| Compound | Symmetry | Functional | C44 [GPa] |
|---|---|---|---|
| Ba2NbF2 | I4/mmm | ML-r2SCAN+rVV10 | 24.0 |
| Zn₂₁Cu₃Se₂S₁₄O₈ | P1 | ML-r2SCAN+rVV10 and r2SCAN | 32.9 |
| MgHf4N6 | Cmcm | ML-r²SCAN | 89.2 |
| TaMoPd7W2O | Pa-3 | ML-r2SCAN+U | 91.3 |
| PbZnMnF₆ | P312 | ML-r2SCAN+U | 31.0 |
| Ag₂Cu(SO₄)₂ | P-1 | ML-r²SCAN | 14.1 |
| SbAsS | P1 | ML-r2SCAN+rVV10 | 16.1 |
| NiIn₂TiO₆ | R3 | ML-r2SCAN+U | 71.6 |
| LaGa₅ | I4/mmm | ML-r²SCAN | 39.0 |
| Ca₂FeIr₄Mn₃ | P-4m2 | ML-r²SCAN | 48.6 |
| Y₄NiAg₃ | P4/mmm | ML-r²SCAN | 29.9 |
| UScZr2N4 | Imma | ML-r²SCAN | 148.9 |
| Sc₆Cu₉Te₁₀ | Fddd | ML-r2SCAN+rVV10 | 31.8 |
| Nb₅Ga₃B | P6₃/mcm | ML-r²SCAN | 121.8 |
| Cu₃Ni(OH)₆Cl₂ | P-3m1 | ML-r2SCAN+rVV10 | 22.5 |
| Te₈PdRu₂Pt₁₀ | I4/mmm | ML-r²SCAN | 35.5 |